ML-r²SCAN, quasi-harmonic to first order gives Ge1 Zr2 in R3̄m an average linear CTE at 300 K (r2SCAN) of 7.5 ×10⁻⁶ K⁻¹.
ML-r2SCAN predicts that Ta3Nb3Pt2 in Fm-3m has an orientation-averaged linear expansion coefficient α(300 K) of 6.2 ×10⁻⁶ K⁻¹.
ML-r²SCAN, quasi-harmonic to first order predicts that C2 Mo3 Nb1 Pd2 in P3m1 has an average linear CTE at 300 K (r2SCAN) of 7.4 ×10⁻⁶ K⁻¹.
ML-r²SCAN, quasi-harmonic to first order gives C1 Y1 in Pna2₁ an average linear CTE at 300 K (r2SCAN) of 7.1 ×10⁻⁶ K⁻¹.